Learned estimates of DFT results for known or invented materials (not first-principles results).

Within ML-r²SCAN, AlF$_{11}$Ga$_{2}$OTi (#3) is found to have a static dielectric constant of 7.4.